Estimates for ideal, clean interfaces

Q: What does estimated r2SCAN+rVV10 give for orthorhombic Ni2Ge(100) grown on rhombohedral NaRhO2(0001) (remark: this method failed a lab check: work of separation)?
A: The ideal work of separation is 0.98 J/m^2.

Q: What does estimated r2SCAN+rVV10 give for hexagonal Hf(10-11) grown on cubic Co2FeAl(110)?
A: The ideal work of separation is 4.24 J/m^2.